Values estimated by a neural network for materials that may not exist (not calculations):

Task: estimate the ML-DFT (r2SCAN) result for Rb$_3$MgH$_5$(103) (I4/mcm, no. 140) (from the bulk band edges).
Answer: ionization energy 3.5 eV

Q: What does ML-r²SCAN+U+rVV10 give for K2Mn2(C2O4)3·2H2O (P21/c)?
A: The bulk modulus K is 33 GPa.

Task: estimate the ML-DFT (r2SCAN) result for Dy$_3$Sc$_6$Cu$_3$Ge$_6$C$_2$ (P4/m, no. 83).
Answer: plasma frequency ω$_p$ 1.9 eV

Q: What does ML-DFT (r2SCAN) give for Mg$_2$SnGeSb$_4$ (Cc, no. 9)?
A: The electronic part of the relative permittivity at the r²SCAN level is 13.

Q: What does ML-HSE06+SOC give for Al0.1875Ga0.8125Sb/Al0.0625Ga0.9375As0.375Sb0.625 on InP(001) (remark: this method failed a lab check)?
A: The valence band lineup (Al$_{0.1875}$Ga$_{0.8125}$Sb measured from Al$_{0.0625}$Ga$_{0.9375}$As$_{0.375}$Sb$_{0.625}$) is 0.3 eV.

Task: estimate the ML-r²SCAN with HSE06 band edges result for the $\mathrm{Cr_{Mg}}$ defect in maricite-type AgMgVO$_4$ (remark: further charges may be stable).
Answer: acceptor level (0/1-) above E$_v$ 3.5 eV

Task: estimate the ML-DFT (r2SCAN) result for ScNi$_2$P$_2$C (I4/mmm, no. 139).
Answer: bulk modulus K 173 GPa

Task: estimate the ML-hybrid DFT (HSE06) result for Sr$_4$Al$_6$O$_{12}$(SeO$_4$) (I$\bar{4}$3m, no. 217).
Answer: optical permittivity ε$_{opt}$ 2.5

Q: What does ML-DFT (r2SCAN) give for Fe$_{15}$Co$_{14}$Ni$_7$Ge$_6$ (P$\bar{4}$m2, no. 115)?
A: The shear modulus is 84 GPa.

Q: What does ML-r²SCAN+rVV10 with HSE06 band edges give for I4mm BaSrTi2O6(100) [perovskite (110)] on R-3m NaInS2(10-14)?
A: The valence band lineup (BaSrTi$_2$O$_6$ measured from NaInS$_2$) is -1.4 eV.

Task: estimate the ML-DFT (r2SCAN) result for the (10-17) surface of V2As (R-3m).
Answer: γ$_{surf}$ 1.6 J m⁻²

Q: What does ML-DFT (r2SCAN) give for Lu$_2$Si$_2$O$_7$ (P4$_1$2$_1$2, no. 92)?
A: The average LTC at room temperature excluding isotope scattering, from r2SCAN Boltzmann transport calculations is 6 W m-1 K-1.

Task: estimate the ML-r²SCAN+rVV10 result for melt-quenched amorphous SiO$_2$-Li$_2$O (molar ratio 87.6:12.4) (remark: a learned potential made the glass).
Answer: mass density 2.3 g cm⁻³

Task: estimate the ML-r²SCAN+rVV10 result for BaGa$_2$Te$_4$(100) (I422, no. 97).
Answer: γ$_{surf}$ 0.3 J m⁻²

Q: What does an ML model of a dielectric-dependent hybrid+SOC give for the junction between Bi$_{0.5}$La$_{0.5}$ScO$_3$ and La$_{0.5}$Bi$_{0.5}$Al$_{0.25}$Sc$_{0.75}$O$_3$, coherently strained to (001)-oriented Ba$_{0.5}$Sr$_{0.5}$TiO$_3$ (remark: this method failed a lab check)?
A: The conduction band lineup (La$_{0.5}$Bi$_{0.5}$Al$_{0.25}$Sc$_{0.75}$O$_3$ measured from La$_{0.5}$Bi$_{0.5}$ScO$_3$) is -0.1 eV.

Task: estimate the ML-HSE06+SOC result for the junction between Ga$_{0.875}$Al$_{0.125}$As and In$_{0.25}$Al$_{0.3125}$Ga$_{0.4375}$As, coherently strained to (110)-oriented GaAs (remark: this method failed a lab check).
Answer: valence band lineup (Al$_{0.125}$Ga$_{0.875}$As measured from In$_{0.25}$Al$_{0.3125}$Ga$_{0.4375}$As) 0.0 eV

Task: estimate the ML-r²SCAN+rVV10 with HSE06 band edges result for the monoclinic AlGa$_3$N$_4$(010) [wurtzite (11-20)]/antifluorite Li$_2$O(111) interface.
Answer: valence band lineup (AlGa$_3$N$_4$ measured from Li$_2$O) 0.9 eV

Q: What does ML-HSE06+SOC give for the junction between Al$_{0.4375}$In$_{0.5625}$As and GaSb$_{0.5}$As$_{0.5}$, coherently strained to (001)-oriented AlP$_{0.5625}$Sb$_{0.4375}$ (remark: this method failed a lab check)?
A: The valence band lineup (In$_{0.5625}$Al$_{0.4375}$As measured from GaAs$_{0.5}$Sb$_{0.5}$) is -0.6 eV.

Task: estimate the ML-DFT (r2SCAN) result for the (210) surface of Cu2ZnSiTe4 (Pc).
Answer: ionization energy 5.0 eV

Task: estimate the ML-DFT (r2SCAN) result for KNaNdNbS$_5$(001) (P4/nmm, no. 129).
Answer: γ$_{surf}$ 0.2 J m⁻²

Task: estimate the ML-r²SCAN on a learned potential's paths result for $\mathrm{Va_{V}}$ migration in V$_5$Pd (Cmmm, no. 65) (path: the easiest).
Answer: diffusion energy barrier 0.6 eV

Q: What does ML-DFT (r2SCAN) give for Ba$_3$Au$_2$Sn$_7$ (Cmmm, no. 65)?
A: The predicted band gap E$_g$ is 0.0 eV.

Q: What does ML-r²SCAN+rVV10 give for the (001) surface of Rb2GeTe4 (Pnma)?
A: The γ$_{surf}$ is 0.2 J m⁻².

Q: What does ML-DFT (r2SCAN) give for Sm$_2$ThO$_5$ (Pnma, no. 62)?
A: The m$_e$* is 0.9 m_e.